Estimated by a model fitted to DFT

ML-estimated hybrid DFT (HSE06) predicts that the H<sub>i</sub>–Zr<sub>Si</sub> complex in beta-Si<sub>3</sub>N<sub>4</sub> has an E<sub>b</sub> (energy cost of separating the pair) for Fermi level at the conduction band minimum of -0.15 eV.
ML-hybrid DFT (HSE06) predicts that the Ru<sub>Si</sub>–C<sub>Si</sub> complex in 3C-SiC has an E<sub>b</sub> (energy cost of separating the pair) for neutral defects of 0.25 eV.
ML-predicted hybrid DFT (HSE06) predicts that the O<sub>i</sub>–F<sub>i</sub> complex in zinc-blende SiGe (long-range-ordered alloy) has an E<sub>b</sub> (energy cost of separating the pair) for (F<sub>i</sub>–O<sub>i</sub>) (q = +1) formed from F<sub>i</sub> (q = +1) + O<sub>i</sub> (q = 0) of 0.53 eV.
ML-hybrid DFT (HSE06) gives Nb on Sc's site next to Zn on Sc's site in cubic Sc2O3 (space group Ia-3) an E<sub>b</sub> (energy cost of separating the pair) for (Nb<sub>Sc</sub>–Zn<sub>Sc</sub>) (q = +1) formed from Nb<sub>Sc</sub> (q = +2) + Zn<sub>Sc</sub> (q = -1) of 0.84 eV.
estimated hybrid DFT (HSE06) gives the W<sub>Ga</sub>–B<sub>Ga</sub> complex in wurtzite GaN an E<sub>b</sub> (energy cost of separating the pair) for (B<sub>Ga</sub>–W<sub>Ga</sub>) (q = +2) formed from B<sub>Ga</sub> (q = 0) + W<sub>Ga</sub> (q = +2) of 0.28 eV.
ML-predicted hybrid DFT (HSE06) predicts that Cl on As's site next to interstitial Cl in zinc-blende GaAs (space group F-43m) has an E<sub>b</sub> (energy cost of separating the pair) for (Cl<sub>As</sub>–Cl<sub>i</sub>) (q = -1) formed from Cl<sub>As</sub> (q = 0) + Cl<sub>i</sub> (q = -1) of 1.04 eV.
ML-predicted hybrid DFT (HSE06) predicts that the Na<sub>i</sub>–Be<sub>Ga</sub> complex in CuAu-I ordered GaInAs<sub>2</sub> (space group P-4m2) (long-range-ordered alloy) has an E<sub>b</sub> (energy cost of separating the pair) for (Be<sub>Ga</sub>–Na<sub>i</sub>) (q = 0) formed from Be<sub>Ga</sub> (q = -1) + Na<sub>i</sub> (q = +1) of 0.33 eV.
ML-predicted hybrid DFT (HSE06) predicts that the Vac<sub>S</sub>–In<sub>W</sub> complex in 2H-WS<sub>2</sub> (space group P6<sub>3</sub>/mmc) has an E<sub>b</sub> (energy cost of separating the pair) for neutral defects of 0.58 eV.